Values estimated by a neural network for real and hypothetical materials (not simulated directly):

When SrSn<sub>2</sub>F<sub>6</sub> (strontium tin fluoride) (space group No. 15) is calculated with ML-r²SCAN, the I<sub>IR</sub> of the strongest band is 464 km/mol. When SrCu<sub>10</sub>O<sub>6</sub> (strontium copper oxide) (space group No. 41) is calculated with ML-r²SCAN+U shifted to the HSE06 gap, the index of refraction along c at a wavelength of 589 nm is 2.52. We ran ML-r²SCAN on ZnPtGe (zinc platinum germanide) (space group No. 216) and found that its crystallographic density D<sub>x</sub> is 10.6 g/cm^3. We ran ML-r²SCAN+rVV10 on ZnSiO<sub>3</sub>(100) covered by Mo<sub>2</sub>C(010) and found that its minimum distance across the interface d<sub>min</sub> is 2.03 Å.